Predictions of a model fitted to DFT.

With ML-r2SCAN+rVV10 with HSE06 band edges, we obtain for ZrTe(11-20) on top of AlN(0001)B, coincidence cell 4 (remark: this method failed a lab check) an electron injection barrier of 1.97 eV. Calculations on the (110) surface of Rb3U4O12 (space group Im-3m) with ML-r²SCAN yield a workfunction of 4.02 eV. Calculations on the (100) surface of SiSCl3F3 (space group P21/c) with ML-r²SCAN yield a surface energy σ of 0.04 J/m^2. With ML-r²SCAN, we obtain for the a-SiO<sub>2</sub>/a-HfO<sub>2</sub> heterostructure with a ternary oxide interlayer of 50 cation% Sr and 50 cation% Po (remark: a learned potential made the glass; this method failed a lab check; the HfO2 is largely crystalline) a threshold voltage shift ΔV<sub>th</sub> of -1.078 V. Calculations on MnCu<sub>5</sub>Ga<sub>2</sub> (space group P4/mmm) with ML-r²SCAN yield a Drude plasma energy ħΩ_p of 6.01 eV. With ML-r2SCAN+rVV10, we obtain for Mg<sub>2</sub>Al<sub>2</sub>Se<sub>5</sub> (2L) (remark: this method failed a lab check) an ideal work of separation of 0.239 J/m^2. Calculations on Na<sub>4</sub>O(SeO<sub>4</sub>) (space group I-4) with ML-r²SCAN yield a high-frequency dielectric constant ε<sub>∞</sub> (r2SCAN) of 2.44. Calculations on a V<sub>Tl</sub> center in CdTl(BO<sub>3</sub>)F<sub>2</sub> (space group P6<sub>3</sub>/m) with ML-r2SCAN with HSE06 band edges (remark: further charges may be stable) yield a trap level E<sub>t</sub> − E<sub>v</sub> (0/-1) of 1.59 eV. With ML-r2SCAN+rVV10, we obtain for glassy Se<sub>0.62</sub>As<sub>0.24</sub>Sb<sub>0.14</sub> (remark: a learned potential made the glass) a formation energy relative to the pure elements of -0.07 eV/atom. Calculations on monoclinic Mg2CoWO6 (space group C2/m, monoclinic) with ML-r2SCAN+U yield a predicted band-gap energy of 2.67 eV. Calculations on a dilute W solute in Pt (space group I41/amd) with ML-r²SCAN yield a ΔH<sub>sol</sub> (elemental solute reference) of -1.91 eV. With ML-BEEF-vdW, on RPBE's structures, we obtain for NiHf<sub>15</sub>O<sub>32</sub>(010) surface (space group P1) an energy of adsorption E<sub>ad</sub> of oxygen at the BEEF-vdW level of 2.65 eV. With ML-r²SCAN, we obtain for Ta<sub>2</sub>Co on top of c-BN(001) an interfacial energy per unit area (γ<sub>int</sub>) of 3.76 J/m^2. With ML-PBEsol, we obtain for the (100) surface of HfPtC (space group Pnma) a workfunction of 3.49 eV. Calculations on the ML SnSe<sub>2</sub>/Al(111) interface with ML-r2SCAN+rVV10 yield a rigid work of separation of 4.88 J/m^2. Calculations on W<sub>3</sub>Ru in contact with a-SiO<sub>2</sub> with ML-r²SCAN (remark: a learned potential made the glass) yield an unrelaxed work of adhesion of 1.52 J/m^2. With ML-r²SCAN, we obtain for CuZnV<sub>2</sub>O<sub>7</sub> (space group C2) (at 300 kelvin) a lattice thermal conductivity κ<sub>pure</sub> of isotopically pure material of 1.55 W/m-K. With ML-r2SCAN+rVV10, we obtain for SrF<sub>2</sub>(110) covered by Ni<sub>2</sub>Si(001), coincidence cell 2 (remark: this method failed a lab check) a work of separation W<sub>sep</sub> of 0.76 J/m^2. Calculations on Mg on Y's site in LaYO3 (space group Pnma) with ML-r2SCAN with HSE06 band edges (remark: further charges may be stable) yield a trap level E<sub>t</sub> − E<sub>v</sub> (+1/0) of 0.78 eV. With ML-r²SCAN, we obtain for ZnY<sub>2</sub>(SeO<sub>3</sub>)<sub>4</sub> (space group P-1) an electronic contribution to the dielectric constant of 3.28. With ML-r2SCAN+rVV10, we obtain for Fd-3m YPt2(100) on Ia-3 In2O3(100) (remark: this method failed a lab check) a work of separation W<sub>sep</sub> of 3.34 J/m^2. Calculations on a La<sub>Ba</sub> center in BaMg<sub>2</sub>Bi<sub>2</sub> (space group P-3m1) (under the most favorable growth conditions for the defect) with ML-r2SCAN+rVV10 with HSE06 band edges (remark: further charges may be stable) yield a formation energy (E<sub>F</sub> = E<sub>g</sub>/2) of -0.20 eV. Calculations on K<sub>3</sub>Ba<sub>2</sub>Eu<sub>5</sub>H<sub>30</sub>Ir<sub>5</sub> (space group Fmm2) with ML-r²SCAN yield a B<sub>0</sub> of 41.9 GPa. Calculations on La<sub>5</sub>Rh<sub>2</sub>PtHg<sub>2</sub>Si<sub>3</sub>ClF (space group P3m1) with ML-r2SCAN+rVV10 yield a modulus of rigidity (G) of 27.8 GPa.